1. solid solution of zinc in nickel at a temperature of 550 K: ML-r²SCAN free energy of grain boundary segregation -0.17 eV
2. LiPbAs3O9 [P-1], (110) surface: ML-r2SCAN+rVV10 surface energy γ 0.50 J/m²
3. a-Fe59B25Zr16: ML-r²SCAN (remark: a learned potential made the glass; the modulus is about 15% above a fully relaxed glass's) elastic modulus (E) 158 GPa
4. amorphous Si48La43Mn9 oxide: ML-r²SCAN (remark: a learned potential made the glass) estimated band gap Eg including band-tail states 3.63 eV